Machine-learning estimates, not calculations

Task: estimate the surrogate HSE06 result for interstitial C next to interstitial K in HfO2 in Pca21.
Answer: E_bind for C_i[-2] + K_i[-1] → (C_i–K_i)[-3] (energy cost of separating the pair) 0.63 eV

Task: estimate the estimated HSE06 result for Fe migration by the interstitial mechanism in ZrO2 in P42/nmc (tetragonal, charge +2).
Answer: migration barrier 2.2 eV

Task: estimate the ML-predicted HSE06 result for the (C_i + Re_La) complex in rhombohedral lanthanum aluminate (remark: shallow levels aren't counted).
Answer: (+7/+6) thermodynamic transition level above the valence band edge 0.97 eV

Task: estimate the surrogate r2SCAN result for beryllium interstitial migration in ZrSiO4 (zirconium silicate) in I4_1/amd (zircon-type, q=+2).
Answer: migration barrier 0.38 eV

Task: estimate the ML-r2SCAN result for Te migration by the vacancy mechanism in Ga2O3 in C2/m (β-phase, on O's site, paired with a vacancy of O, charge +2).
Answer: migration barrier 2.73 eV

Q: What does estimated HSE06 give for the (Cl_i + Be_i) complex in Si (silicon) (remark: shallow levels aren't counted)?
A: The (+1/0) thermodynamic transition level above the valence band edge is 1.13 eV.

Task: estimate the surrogate HSE06 result for the (C_i + F_N) complex in hexagonal boron nitride (remark: shallow levels aren't counted).
Answer: (+1/0) thermodynamic transition level above the valence band edge 2.22 eV

Q: What does ML-predicted r2SCAN give for Sb migration by the interstitial mechanism in YF3 in Pnma (orthorhombic, charge +5)?
A: The migration barrier is 2.48 eV.

Task: estimate the surrogate HSE06 result for diffusion of the H_C-Va_C complex in SiC (silicon carbide) in P6_3mc (4H, q=-2).
Answer: migration barrier 3.22 eV

Task: estimate the ML-estimated HSE06 result for the (P_i + S_P) complex in InP (indium phosphide) (remark: shallow levels aren't counted).
Answer: (+2/+1) thermodynamic transition level above the valence band edge 0.4 eV

Q: What does ML-estimated HSE06 give for the (Co_i + Li_Sr) complex in tetragonal strontium titanate in I4/mcm (remark: shallow levels aren't counted)?
A: The (+1/0) thermodynamic transition level above the valence band edge is 2.34 eV.

Q: What does ML-predicted HSE06 give for the (Zr_Si + Ti_Si) complex in beta-silicon nitride (remark: shallow levels aren't counted)?
A: The (-1/-2) thermodynamic transition level above the valence band edge is 4.7 eV.

Q: What does ML-estimated r2SCAN give for diffusion of the Y_Ga-Va_Ga complex in GaSb (gallium antimonide) (q=+3)?
A: The migration barrier is 1.88 eV.

Q: What does ML-predicted HSE06 give for the (Be_i + Nb_In) complex in InGaZnO4 (IGZO) in P2/m (long-range-ordered alloy) (remark: shallow levels aren't counted)?
A: The (+4/+2) thermodynamic transition level above the valence band edge is 2.78 eV.

Q: What does surrogate HSE06 give for Ti on W's site next to interstitial Mn in 2H-WSe2 in P63/mmc (remark: shallow levels aren't counted)?
A: The (+1/0) thermodynamic transition level above the valence band edge is 0.9 eV.

Q: What does ML-HSE06 give for Mo on Al's site next to P on Al's site in wurtzite AlN in P63mc?
A: The E_bind for Mo_Al[-1] + P_Al[0] → (Mo_Al–P_Al)[-1] (energy cost of separating the pair) is 1.22 eV.